Surrogate-model predictions

Within ML-r2SCAN+rVV10, hexagonal V2GaC(0001)/hexagonal holmium(10-10) is found to have an ideal work of separation (W_sep) of 3.39 J m-2.
Within ML-r2SCAN+rVV10, a nickel(111) coating on TiO2-ended strontium titanate (001) (cubic perovskite type) (remark: this method failed a lab check: a work of adhesion's change between two substrates) is found to have a separation work of 1.55 J m-2.
Within ML-r2SCAN+rVV10, cubic LiGa(111)/rhombohedral zinc metatitanate (0001) (remark: this method failed a lab check: work of separation) is found to have an ideal work of separation (W_sep) of 1.74 J m-2.
Within ML-r2SCAN+rVV10, cubic zinc selenide (100)/tetragonal SrTiN2(001) is found to have an ideal work of separation (W_sep) of 1.24 J m-2.
monoclinic lutetium niobate (010)/tetragonal Ba2OTe(001) was studied in ML-r2SCAN+rVV10, where its ideal work of separation (W_sep) equals 0.69 J m-2.
R-3m RbDyO2(10-14) on F-43m InAs(110) was studied in ML-r2SCAN+rVV10, where its ideal work of separation (W_sep) equals 0.52 J m-2.
rhombohedral alumina(0001)/tetragonal lanthanum fluorosulfide (001) was studied in ML-r2SCAN+rVV10, where its ideal work of separation (W_sep) equals 1.13 J m-2.
tungsten(110) [Pm-3n]/rhombohedral aluminum fluoride (01-12) was studied in ML-r2SCAN+rVV10 (remark: this method failed a lab check: work of separation), where its ideal work of separation (W_sep) equals 0.75 J m-2.
hexagonal manganese telluride (10-10)/tetragonal yttrium pyrogermanate (100) was studied in ML-r2SCAN+rVV10, where its ideal work of separation (W_sep) equals 1.1 J m-2.
tetragonal copper indium telluride (110)/trigonal tellurium(10-10) was studied in ML-r2SCAN+rVV10, where its ideal work of separation (W_sep) equals 0.46 J m-2.
tetragonal trinickel phosphide (110)/tetragonal lanthanum oxychloride (001) was studied in ML-r2SCAN+rVV10 (remark: this method failed a lab check: work of separation), where its ideal work of separation (W_sep) equals 0.49 J m-2.
Within ML-r2SCAN+rVV10, Sc(0001) on WSi2(101) (molybdenum disilicide structure) (remark: this method has passed no lab check, and failed one on pairs that react) is found to have a separation work of 3.93 J m-2.
Within ML-r2SCAN+rVV10, hexagonal lutetium(0001)/orthorhombic Ru2Si(001) is found to have an ideal work of separation (W_sep) of 4.15 J m-2.
Within ML-r2SCAN+rVV10, RuAl(110) on SiO2(111) (α-cristobalite structure) (remark: this method failed a lab check: a work of adhesion's change between two substrates) is found to have a separation work of 0.98 J m-2.
Within ML-r2SCAN+rVV10, orthorhombic zirconium monosilicide (010)/cubic zinc sulfide (100) (remark: this method failed a lab check: work of separation) is found to have an ideal work of separation (W_sep) of 1.45 J m-2.
Within ML-r2SCAN+rVV10, Pmmn Ag3Sn(001) on Pbcn FeAl3Si2(100) is found to have an ideal work of separation (W_sep) of 1.75 J m-2.
Pnma Ba3GeO(010) on Fm-3m RbI(110) was studied in ML-r2SCAN+rVV10, where its ideal work of separation (W_sep) equals 0.47 J m-2.
Within ML-r2SCAN+rVV10, monoclinic Sr2Ru3O10(100)/hexagonal Pt2Ge(10-10) is found to have an ideal work of separation (W_sep) of 1.53 J m-2.
Within ML-r2SCAN+rVV10, cubic titanium carbide (100)/tetragonal indium(001) is found to have an ideal work of separation (W_sep) of 1.2 J m-2.
Within ML-r2SCAN+rVV10, orthorhombic dicobalt silicide (100)/orthorhombic dinickel silicide (100) is found to have an ideal work of separation (W_sep) of 5.92 J m-2.
Fm-3m Ag(110) on P21/c SrBiO3(010) was studied in ML-r2SCAN+rVV10 (remark: this method failed a lab check: work of separation), where its ideal work of separation (W_sep) equals 1.31 J m-2.
Within ML-r2SCAN+rVV10, cubic barium magnesium tungstate (100)/cubic cesium auride (110) is found to have an ideal work of separation (W_sep) of 0.73 J m-2.
cubic germanium telluride (100)/triclinic In4Sn3O12(001) was studied in ML-r2SCAN+rVV10, where its ideal work of separation (W_sep) equals 0.98 J m-2.
Within ML-r2SCAN+rVV10, rhombohedral cadmium cyanamide (11-20)/orthorhombic calcium zirconate (001) is found to have an ideal work of separation (W_sep) of 1.26 J m-2.
Within ML-r2SCAN+rVV10, cubic LuIr2(110)/orthorhombic ruthenium diarsenide (010) (remark: this method failed a lab check: work of separation) is found to have an ideal work of separation (W_sep) of 3.03 J m-2.
Within ML-r2SCAN+rVV10, tetragonal molybdenum disilicide (110)/trigonal lanthanum oxide (01-11) (remark: this method failed a lab check: work of separation) is found to have an ideal work of separation (W_sep) of 1.25 J m-2.
Within ML-r2SCAN+rVV10, I4/mmm Y2BiO2(001) on P63/mmc PtSn(10-10) is found to have an ideal work of separation (W_sep) of 2.1 J m-2.
Within ML-r2SCAN+rVV10, orthorhombic Ag3Sn(001)/orthorhombic CsCuO(110) (remark: this method failed a lab check: work of separation) is found to have an ideal work of separation (W_sep) of 0.48 J m-2.
Within ML-r2SCAN+rVV10, tetragonal Ti5Se4(110)/rhombohedral LiPb(11-20) is found to have an ideal work of separation (W_sep) of 0.79 J m-2.
Pbam Ru5Si3(010) on Pm-3m Ti3InN(100) was studied in ML-r2SCAN+rVV10, where its ideal work of separation (W_sep) equals 4.09 J m-2.
Cmcm LaRh(010) on Pbca ZnSb(100) was studied in ML-r2SCAN+rVV10 (remark: this method failed a lab check: work of separation), where its ideal work of separation (W_sep) equals 1.56 J m-2.
Within ML-r2SCAN+rVV10, Cmcm ScGe(001) on P4/mbm RbAlF4(100) (remark: this method failed a lab check: work of separation) is found to have an ideal work of separation (W_sep) of 0.78 J m-2.